Surrogate-model predictions

surrogate DFT-HSE06 gives the F–Ni complex (F$_{O}$–Ni$_{i}$) in baddeleyite-type hafnium dioxide a binding energy (positive if they attract) (F_O(+1) + Ni_i(-1) → F_O–Ni_i(0)) of 0.58 eV.
ML-predicted DFT-HSE06 predicts that the N–P complex (NC–PC) in zinc-blende carborundum has a binding energy (positive if they attract) (N_C(+1) + P_C(+1) → N_C–P_C(+2)) of -0.44 eV.